Surrogate-model predictions

| Crystal | Space group | Case | Functional | Remark | Result |
|---|---|---|---|---|---|
| monoclinic HfO2 | P21/c | C on O's site next to Cu on Hf's site | surrogate DFT-HSE06 | shallow levels aren't counted | triple donor level (2+/3+) below E_c 3.46 eV |
| 2H-MoS2 | P63/mmc | C on S's site next to La on Mo's site | ML-DFT-HSE06 | shallow levels aren't counted | double acceptor level (2-/-) below E_c 0.15 eV |
| corundum (alumina) | - | Ti-Fe pair (TiAl–FeAl) | ML-estimated DFT-HSE06 | shallow levels aren't counted | triple acceptor level (3-/2-) below E_c 0.31 eV |
| 4H-silicon carbide | P63mc | Cl-C pair (Cl_i–C_i) | ML-DFT-HSE06 | shallow levels aren't counted | acceptor level (-/0) below E_c 0.78 eV |